Machine-learning estimates, not calculations

orthorhombic CuTe(001) on top of monoclinic Al$_2$Ge$_2$O$_7$(11$\bar{1}$) was studied in estimated r²SCAN+rVV10 (remark: this method failed a lab check: work of separation), where its work of separation (WoS) equals 0.37 J/m^2.

Within estimated r²SCAN+rVV10, rock-salt HoS(100) on top of tetragonal TaO$_2$(110) is found to have a work of separation (WoS) of 1.69 J/m^2.

chalcopyrite AgAlTe$_2$(110) on top of rhombohedral Sr$_2$NBr(10$\bar{1}$4) was studied in estimated r²SCAN+rVV10, where its work of separation (WoS) equals 0.69 J/m^2.

cubic AlP(110) on top of chalcopyrite MgGeAs$_2$(100) was studied in estimated r²SCAN+rVV10, where its work of separation (WoS) equals 1 J/m^2.